Surrogate-model predictions (not calculations).

a-(Al$_2$O$_3$)$_{0.835}$(ZrO$_2$)$_{0.165}$
functional: ML-r2SCAN+rVV10
remark: a learned potential made the glass
mass density (ρ): 3.44 g/cc

bilayer LuBr$_2$
functional: ML-r2SCAN+rVV10
remark: this method failed a lab check
work of adhesion: 0.204 J/m^2

SrIn2Zn2 (space group I4/mmm)
functional: ML-r²SCAN
ΔE$_f$: -0.39 eV per atom

Rb4Mg2GeSiTe8 (space group Cc), (001) surface
functional: ML-r2SCAN+rVV10
surface energy σ: 0.28 J/m^2

AlGaP (68.75% Al)/AlGaAs (50% Al) interface, coherently strained to (001)-oriented GaP
functional: ML-HSE06+SOC
remark: this method failed a lab check
hole barrier from Al$_{0.6875}$Ga$_{0.3125}$P into Al$_{0.5}$Ga$_{0.5}$As: -0.83 eV

ordered Mo$_{0.75}$W$_{0.25}$(111) surface (space group Fm$\bar{3}$m)
functional: ML-r²SCAN
electron work function: 3.98 eV

Y$_4$CoSb(10$\bar{4}$) surface (space group P2$_1$/m)
functional: ML-r2SCAN+rVV10
electron work function: 3.28 eV

Ag (111)/Nb$_2$O$_5$ (100)
functional: ML-r2SCAN+rVV10 with HSE06 band edges
Schottky barrier height for electrons: 0.28 eV

Pt (111)/Si-terminated CoSi (111)
functional: ML-r2SCAN+rVV10
remark: this method failed a lab check
interfacial work of separation: 3.94 J/m^2

a-In$_{27}$Ge$_{57}$As$_{16}$
functional: ML-r2SCAN+rVV10
remark: a learned potential made the glass
mass density (ρ): 5.90 g/cc

CsBI$_4$ (space group Pnma)
functional: ML-r2SCAN+D4
shear modulus: 4.15 GPa

Y2Ir3Cu5 (space group P-1)
functional: ML-r²SCAN
ρ(300 K): 44.1 μΩ·cm

CaYRh4Sn2 (space group P-6m2)
functional: ML-r²SCAN
plasma frequency ω$_p$: 4.10 eV

MgGa2Se2S2 (space group R-3m), As on S's site
functional: ML-r2SCAN+rVV10 with HSE06 band edges
remark: further charges may be stable
charge-state transition level (0/-) referenced to the VBM: 1.10 eV

Y$_3$Ir$_2$Pd (space group P4/mmm)
functional: ML-r²SCAN
bulk elastic modulus: 122 GPa

ZnInGaSnAs$_4$ (space group P2$_1$/m), arsenic vacancy (V$_{\mathrm{As}}$)
functional: ML-HSE
remark: further charges may be stable
charge-state transition level (0/-) referenced to the VBM: 0.44 eV